# ML estimates for real and hypothetical materials

Crystal	Symmetry	Case	Functional	Result
Mn2NiAl	Pmmn	-	ML-r2SCAN	lead of parallel spins over the best other order -115 meV per magnetic atom
Ba2GaCu	P4/mmm	-	ML-r2SCAN	unscreened plasma energy of free electrons 3.76 eV
BaHgMnSe3	Cmcm	-	ML-r2SCAN	vibrational free energy (600 K) -236 meV/atom
Ba4Y2SiO10	Fm-3m	T = 300 K	ML-r2SCAN	four phonon percent of heat carrying phonons scattering 15.6
CaIr2Al2	P4/nmm	-	ML-r2SCAN	highest plasma frequency 4.35 eV
Ba6Fe(CN2)2N3	P21212	T = 300 K	ML-r2SCAN	lattice thermal diffusivity 0.59 mm²/s
perovskite TbCrO3	-	-	ML-r2SCAN+U shifted to the HSE06 gap	birefringence at 589 nm 0.036
BiSb	P4/mmm	-	ML-r2SCAN+rVV10	estimated band gap with spin-orbit coupling 0.00 eV
Y12Ti3Ga15Ir2Os2	P4/mmm	-	ML-r2SCAN	lowest plasma frequency 1.22 eV
AsO2	Pc	-	ML-r2SCAN+rVV10 shifted to the HSE06 gap	Abbe number 32.4
Nb2Te2O9	Fdd2	-	ML-r2SCAN	highest polar longitudinal frequency 938 cm-1
MnVF5	C2/c	T = 300 K	ML-r2SCAN+U	heat capacity weighted anharmonic linewidth percent of frequency 7.09